Learned estimates of DFT results for known or invented materials

With ML-r2SCAN+rVV10, we obtain for KMn<sub>2</sub>TlSb<sub>2</sub> (P4mm, #99) a predicted energy band gap of 0.23 eV. With ML-r2SCAN+rVV10, we obtain for amorphous In–Lu–Si–Se (24 at.% In, 18 at.% Lu, 10 at.% Si and 48 at.% Se) (remark: a learned potential made the glass) a modulus of elasticity in tension of 37.5 GPa.